Machine-learning estimates, not calculations

3C-SiC, N_int, q = -1 by surrogate r2SCAN => migration barrier 2.36 eV